Machine-learning estimates, not calculations

InP, N atom at an interstitial site with charge -3, zinc-blende
functional: ML-estimated r2SCAN
kinetic barrier to long-range diffusion: 1.6 eV

beta-Ga2O3 (space group C2/m), O vacancy beside Sc replacing a Ga atom
functional: ML-HSE06
complex binding energy, Sc_Ga(0) + v_O(0) → Sc_Ga–v_O(0): -0.17 eV

α-quartz SiO2 (space group P3221), sodium substituting for silicon next to a sodium atom at an interstitial site
functional: ML-estimated HSE06
binding energy (positive if they attract) (Na_Si(+1) + Na_i(+1) → Na_Si–Na_i(+2)): 0.29 eV

alpha-quartz GeO2 (space group P3121), complex of a single Si atom replacing Ge and Zn occupying one Ge site at nearest-neighbour separation
functional: surrogate HSE06
pair binding energy for a Fermi level at the host's own trapped hole's level: 0.34 eV

monoclinic HfO2, Fe_Hf-N_O complex
functional: ML-estimated HSE06
binding energy of the neutral pair: 1.63 eV

C, diffusing Fe interstitials with charge +1, diamond-cubic
functional: ML-r2SCAN
migration barrier: 1.34 eV

wurtzite BeO (space group P63mc), nearest-neighbor pair of zinc at a beryllium site and titanium at a beryllium site
functional: ML-predicted HSE06
charge-conserving binding energy for Ti_Be(+2) + Zn_Be(0) → Ti_Be–Zn_Be(+2): 0.07 eV

2H-WSe2, O on Se's site next to Zn on W's site
functional: ML-predicted HSE06
binding energy of the -1 complex: 0.39 eV

SiC, O substituting Si and migrating via a Si vacancy in charge state -1, 3C
functional: ML-predicted HSE06
migration barrier: 6.28 eV

wurtzite AlN, extra, interstitial Fe atom beside substitutional Ge on the Al sublattice
functional: ML-estimated HSE06
charge-conserving binding energy for Ge_Al(-1) + Fe_i(0) → Ge_Al–Fe_i(-1): 0.85 eV

2H-MoS2, substitutional Na on the Mo site in the first coordination shell of the Ti_Mo substitutional defect
functional: ML-HSE06
remark: shallow levels aren't counted
E(-1/-2) − E_VBM: 0.52 eV

TiO2 (space group P42/mnm), Fe migration by the interstitial mechanism, rutile, charge +2
functional: ML-predicted HSE06
rate-limiting migration barrier: 1.31 eV

β-Si3N4, Ga on N's site next to S on N's site
functional: ML-HSE06
remark: shallow levels aren't counted
position of the +2/+1 level above the VBM: 1.32 eV

BN (space group F-43m), Nb_B substitution beside Hf in place of one B atom
functional: ML-predicted HSE06
binding energy (positive if they attract) (Fermi level at mid-gap): 0.04 eV

rhombohedral LaAlO3, first-neighbour pair formed by Mg occupying one Al site and Fe at a site normally held by Al
functional: ML-estimated HSE06
remark: shallow levels aren't counted
thermodynamic 0/-1 level above the valence band: 1.03 eV

Si-I, substitutional vanadium impurity paired with a substitutional Sn impurity
functional: ML-HSE06
binding energy (positive if they attract) (between neutral defects): 0.2 eV

zircon, ZrSiO4, nearest-neighbour pair of one Sc atom in place of a host Si atom and Re substituting for Zr
functional: surrogate HSE06
remark: shallow levels aren't counted
position of the -2/-3 level above the VBM: 6.19 eV

Si2N2O (space group Cmc21), complex of substitutional N on the O site and Ca occupying one Si site at nearest-neighbour separation
functional: ML-estimated HSE06
remark: shallow levels aren't counted
energy of the +1/0 transition above the valence band top: 1.33 eV

wurtzite GaN, nearest-neighbour configuration of one As atom in place of a host Ga atom and Br at a site normally held by N
functional: surrogate HSE06
charge-neutral pair binding energy: 1.04 eV

germanium, I_Ge substitutional defect next to interstitial F
functional: ML-estimated HSE06
remark: shallow levels aren't counted
energy of the +1/0 transition above the valence band top: 0.64 eV

Sc2O3, Cu in interstitial configuration, q = +2, bixbyite
functional: surrogate r2SCAN
energy barrier for diffusion (excluding formation): 1.08 eV

bixbyite In2O3, nearest-neighbor pair of substitutional Se on the O sublattice and B replacing an In atom
functional: estimated HSE06
remark: shallow levels aren't counted
+6/+4 level, VBM-referenced: 0.54 eV

monoclinic ZrO2, extra, interstitial Cr atom beside Li in place of one Zr atom
functional: ML-estimated HSE06
binding energy of the +3 complex: 1.49 eV

ZB GaAs, W in place of one Ga atom paired with a H atom at an interstitial site
functional: ML-HSE06
binding energy with the Fermi level at mid-gap: 0.78 eV

B4 ZnO, Hf replacing a Zn atom next to a K atom at an interstitial site
functional: estimated HSE06
binding energy of the complex formed via Hf_Zn(+2) + K_i(+1) → Hf_Zn–K_i(+3): -0.94 eV

HfZrO4 (space group Pc), Be_Zr-Si_Hf pair, an ordered alloy
functional: ML-predicted HSE06
complex binding energy, Be_Zr(-2) + Si_Hf(0) → Be_Zr–Si_Hf(-2): 0.67 eV

hexagonal La2O3, single La vacancy immediately neighbouring C occupying one O site
functional: ML-HSE06
remark: shallow levels aren't counted
-1/-3 thermodynamic level below the CBM: 1.49 eV

zinc-blende GaSb, Ge on Ga's site next to a vacancy of Sb
functional: ML-HSE06
remark: shallow levels aren't counted
thermodynamic 0/-1 level above the valence band: 0.62 eV

θ-Al2O3, substitutional Si on the Al site paired with a single B atom replacing Al at nearest-neighbour distance
functional: ML-predicted HSE06
binding energy (positive if they attract) (between neutral defects): 0.35 eV

zinc-blende GaP (space group F-43m), Te on P's site next to interstitial vanadium (V, which isn't a vacancy)
functional: ML-estimated DFT-HSE06
remark: shallow levels aren't counted
ε(2+/+) − Ev: 1.25 eV

rhombohedral YOF, 0 state of Ar on interstitial sites
functional: ML-estimated HSE06
energy barrier for diffusion (excluding formation): 1.24 eV

fluorite CaF2, barium substituting for calcium beside an arsenic atom occupying a fluorine site
functional: surrogate HSE06
remark: shallow levels aren't counted
energy of the +1/0 transition above the valence band top: 3.77 eV